ML estimates for real and hypothetical materials:

We ran ML-HSE06 hybrid DFT on the point defect H$_\text{i}$ in Ca$_6$GaN$_5$ (P6$_3$/mcm) (remark: further charges may be stable) and found that its (+1/0) level relative to the valence band maximum is 1.61 eV.